formula, space group, case, method, remark, result
La3Ru7, "P-1, no. 2", -, ML-r²SCAN, -, plasma frequency 2.46 eV
(10-12) Mo2O49Ti14ZnZr7 surface, "P3m1, no. 156", -, ML-r2SCAN+rVV10, -, ionization energy 7.16 eV
Co, "Fm-3m, no. 225", dilute-limit Ba incorporation, ML-r²SCAN, -, heat of solution from its element 5.82 eV
amorphous As32Ge26Se42, -, -, ML-r2SCAN+D3, a learned potential made the glass, predicted gap without tail states 1.44 eV